Machine-learning estimates, not calculations

tetragonal Ca3BN3(110)/monoclinic arsenic telluride (100) / surrogate r2SCAN+rVV10 / work of interfacial separation 0.53 J m⁻²
bcc lithium(111)/tetragonal CoGa3(111) / surrogate r2SCAN+rVV10 / work of interfacial separation 1.95 J m⁻²
hexagonal nickel antimonide (0001)/trigonal platinum diselenide (0001) / surrogate r2SCAN+rVV10 / work of interfacial separation 2.09 J m⁻²
β-W(110)/tetragonal platinum(II) sulfide (101) / surrogate r2SCAN+rVV10 (remark: this method failed a lab check: work of separation) / work of interfacial separation 3.45 J m⁻²
monoclinic tantalum oxynitride (100)/orthorhombic Ba2ZnBi2(010) / surrogate r2SCAN+rVV10 / work of interfacial separation 1.03 J m⁻²
silica(111) (α-cristobalite structure) covered by palladium(111) / surrogate r2SCAN+rVV10 (remark: this method failed a lab check: a work of adhesion's change between two substrates) / work of separation (WoS) 0.78 J m⁻²
face-centered cubic silver(110)/proustite silver thioarsenite (11-20) / surrogate r2SCAN+rVV10 (remark: this method failed a lab check: work of separation) / work of interfacial separation 1.26 J m⁻²
P63/mmc BaAgP(0001) on C2/c GdNbO4(22-1) / surrogate r2SCAN+rVV10 / work of interfacial separation 1.09 J m⁻²
AgMg(110) on W-ended W2B(001) (CuAl2 structure) / surrogate r2SCAN+rVV10 (remark: this method has passed no lab check, and failed one on pairs that react) / work of separation (WoS) 3.25 J m⁻²
monoclinic cobalt monogermanide (001)/413 MAX phase AlTi4N3(0001) / surrogate r2SCAN+rVV10 / work of interfacial separation 4.59 J m⁻²
P-62m Pd2Si(10-10) on R-3m RbLuS2(10-14) / surrogate r2SCAN+rVV10 (remark: this method failed a lab check: work of separation) / work of interfacial separation 0.88 J m⁻²
Pt3Sn(111) on W5Si3(101) (W5Si3 structure) / surrogate r2SCAN+rVV10 (remark: this method has passed no lab check, and failed one on pairs that react) / work of separation (WoS) 3.65 J m⁻²
orthorhombic scandium monosilicide (001)/orthorhombic calcium hydride (100) / surrogate r2SCAN+rVV10 (remark: this method failed a lab check: work of separation) / work of interfacial separation 1.2 J m⁻²
Imma BaAg2(112) on P63/mmc Re(10-10) / surrogate r2SCAN+rVV10 / work of interfacial separation 2.42 J m⁻²
cubic lanthanum dihydride (110)/hexagonal Pt2Ge(10-10) / surrogate r2SCAN+rVV10 / work of interfacial separation 2.54 J m⁻²
cubic Cu3Au(110)/orthorhombic ditungsten carbide (010) / surrogate r2SCAN+rVV10 / work of interfacial separation 3.64 J m⁻²